Estimates, from a fitted model

OK so CMnN (P4/nmm) has an ML-estimated a-axis length of 2.900 Å.